# Estimates from a network trained on simulations for real and hypothetical materials (not calculations)

In₂TeS₂ (Immm), Ni interstitial defect (Niᵢ) by an ML model of the study of a defect (r2SCAN+rVV10, against HSE06's band edges) (remark: further charges may be stable) → defect formation energy at mid-gap under the most favorable growth conditions 0.46 eV
WB2 on 6H-SiC(0001) by ML-r2SCAN with HSE06 band edges (remark: this method failed a lab check) → n-type Schottky barrier height 0.69 eV
Cu2ZnSiS4 (P-421m), (100) surface by ML-RPBE → ΔE_ads(OH) at the RPBE level 0.56 eV
Lu₂CoGa₃ intermetallic (P6₃/mmc), (20-21)-oriented surface by ML-r2SCAN → E_surf 1.44 J m-2
Hf₂CuAs₃ (hafnium copper arsenide) (P-4m2) by ML-r2SCAN → estimated band gap E_g 0.00 eV
non-crystalline gallium-arsenic-selenium-sulfur (7 at.% Ga, 17 at.% As, 55 at.% Se and 21 at.% S) by ML-r2SCAN+D3 (remark: a learned potential made the glass) → estimated electronic gap not counting tail states 1.54 eV
MgMoN2 (P63/mmc), Li on Mg's site, in the growth that favours it most by ML-r2SCAN with HSE06 band edges (remark: further charges may be stable) → defect formation energy E^f for a mid-gap Fermi level -0.80 eV
single-layer α-In₂Se₃ (octahedral In down) on a NiAl (110) electrode by ML-r2SCAN+rVV10 → work per unit area to rigidly separate the interface 2.31 J m-2
GaAs (001) with an IrGa overlayer by ML-r2SCAN → energy per unit interface area 0.83 J m-2
GaCd2SbTe6 (P312) by ML-r2SCAN+rVV10 → average lattice thermal conductivity κ_L at 300 K without isotope scattering (Boltzmann transport equation, r2SCAN) 0.64 W/m-K
ScCu4ZnGa2 (R-3m) by ML-r2SCAN → ħω_p 5.91 eV
single-layer MoSi₂N₄ on a NiSi₂ (110) electrode by ML-r2SCAN+rVV10 with HSE06 band edges (remark: this method failed a lab check) → n-type Schottky barrier height 0.93 eV